| Crystal | Space group | Theory | Remark | Result |
|---|---|---|---|---|
| FeLuO3 | R3c | ML-DFT-HSE06 | - | high-frequency dielectric constant ε∞ 4.75 |
| non-crystalline TiO2-Ta2O5-Al2O3 (molar ratio 74.2:16.4:9.4) | - | ML-r2SCAN+rVV10 | a learned potential made the glass | formation energy per atom (E_form) -3.20 eV per atom |
| P-6m2 MoC(10-10)/P63/m Si3N4(10-10) interface | - | ML-r2SCAN+rVV10 with HSE06 band edges | this method failed a lab check | n-type Schottky barrier height 3.52 eV |
| ScPd3–Si(111) interface | - | ML-DFT-r2SCAN | - | interfacial energy σ 0.02 J/m² |